Output of a DFT surrogate for possibly hypothetical materials

## LaSc12Zn4Ga4Cu2Ir6 in P3m1
ML-r²SCAN results
predicted band gap E<sub>g</sub>: 0.00 eV

## YTc3Si in P4/nmm
ML-HSE results
predicted band gap E<sub>g</sub>: 0.00 eV

## InNi on an a-Al<sub>2</sub>O<sub>3</sub> substrate
ML-r²SCAN results
remark: a learned potential made the glass; this method failed a lab check
effective workfunction Φ<sub>eff</sub>: 4.02 eV

## Pd<sub>12</sub>In<sub>3</sub>Bi (112) in P4/mmm, tetragonal
ML-r²SCAN results
surface energy σ: 1.27 J/m²